These calculated values have been blurred a little, so none is exact

approximate DFT-HSE06 run on 4H-SiC, Ga incorporated on the Si sublattice complexed with Sc incorporated on the Si sublattice finished: binding energy of the complex (E_F at midgap, positive if bound) = -0.3 eV
approximate DFT-HSE06 run on α-Al2O3 in R-3c, No. 167, C incorporated on the O sublattice complexed with Hf incorporated on the Al sublattice finished: (2+/+) level relative to the valence band maximum = 2.67 eV
approximate DFT-HSE06 run on monoclinic HfO2, Nb incorporated on the Hf sublattice complexed with N at an interstitial site (remark: Nb_Hf–N_i(-2) can rearrange into a lower defect; Nb_Hf–N_i can rearrange into a lower defect) finished: (0/2-) level relative to the valence band maximum = 3.35 eV
approximate DFT-HSE06 run on monoclinic hafnium zirconium oxide (HfZrO4) in Pc, No. 7, W incorporated on the Hf sublattice complexed with Y incorporated on the Zr sublattice, an ordered alloy finished: binding energy of the complex (W_Hf^- + Y_Zr^- → (W_Hf–Y_Zr)^2-, positive if bound) = -0.21 eV
approximate DFT-HSE06 run on cubic Si in Fd-3m, No. 227, Mg interstitial migration, diamond-cubic, +2 charge state finished: three-dimensional migration energy = 0.98 eV
approximate DFT-HSE06 run on cuprite (Cu2O), Cu monovacancy (remark: the host may rearrange around v_Cu(0)) finished: (0/-) level relative to the valence band maximum = 0.54 eV
approximate DFT-r2SCAN run on monoclinic zirconium oxide (ZrO2) in P21/c, No. 14, La interstitial migration, monoclinic, +3 charge state finished: migration barrier along [1 -1 0] = 1.65 eV
approximate DFT-HSE06 run on cubic gallium arsenide (GaAs) in F-43m, No. 216, Ge interstitial migration, zinc-blende, neutral finished: three-dimensional migration energy = 0.72 eV
approximate DFT-HSE06 run on ZrSiO4 in I41/amd, P migration by the interstitial mechanism, zircon-type, charge +5 (remark: r2SCAN's barrier changed by -0.30 eV from the smaller supercell to the larger, so it may not be converged in the cell's size; In r2SCAN a form with the displaced host atom further from the guest, or the host further rearranged, lies up to 0.6 eV below the lowest compact form) finished: migration barrier along [0 0 1] = 1.9 eV
approximate DFT-HSE06 run on β-Ga2O3, Ga interstitial finished: (3+/+) level relative to the valence band maximum = 3.37 eV
approximate DFT-HSE06 run on cubic indium oxide (In2O3) in Ia-3, No. 206, Sb interstitial migration, bixbyite, +5 charge state (remark: In r2SCAN a form with the displaced host atom further from the guest, or the host further rearranged, lies up to 1.4 eV below the lowest compact form) finished: three-dimensional migration energy = 1.48 eV
approximate DFT-r2SCAN run on hexagonal BN in P63/mmc, No. 194, Cu interstitial migration, hexagonal, +1 charge state (remark: The lowest form's or the saddle's largest moves, in the smaller cell and then in HSE06, add up to over 0.8 Å, so HSE06's value is less sure) finished: migration barrier in the (0 0 1) plane = 0.32 eV